Surrogate-model predictions

ML-predicted HSE06 hybrid DFT run on hafnium oxide (Pca21, no. 29), Hf vacancy defect paired with Mo at the Hf position finished: complex binding energy for Mo_Hf^{1+} + Vac_Hf^{4-} ⇌ (Mo_Hf–Vac_Hf)^{3-} (positive = bound) = 1.09 eV
ML-predicted HSE06 hybrid DFT run on 4H-silicon carbide (P63mc, no. 186), In at the Si position paired with Ga at the C position finished: complex binding energy for Ga_C^{1-} + In_Si^{1-} ⇌ (Ga_C–In_Si)^{2-} (positive = bound) = -0.92 eV